1. Cs2Sr3(CO3)3F2 (P6_3/mmc, #194): ML-HSE06 reflectance below the gap 0.048
2. NaY(SeO3)Cl2 (P-1, #2): ML-HSE06 reflectance below the gap 0.062
3. WMo3S8 (P-6m2): ML-HSE06 reflectance below the gap 0.29
4. K2Pb3(CO3)3F2 (P63/mmc): ML-HSE06 reflectance below the gap 0.08
5. BaAgAlF6 (P-31c, #163): ML-HSE06 reflectance below the gap 0.034
6. Ca6La2Ta4Mn2O21 (Pc, #7): ML-HSE06 reflectance below the gap 0.11
7. NiPd3O6 (Cmmm): ML-r2SCAN reflectance below the gap 0.33
8. Li2In2S5 (Cmcm): ML-HSE06 reflectance below the gap 0.16
9. Na3Y2(NH2)9 (R-3c, #167): ML-HSE06 reflectance below the gap 0.058
10. Ni3V2O8 (P-1): ML-r²SCAN and HSE06 reflectance below the gap 0.14
11. Pd3(PS4)F3 (P1): ML-HSE06 reflectance below the gap 0.18
12. SrTi3MnO8 (R3, #146): ML-HSE06 reflectance below the gap 0.14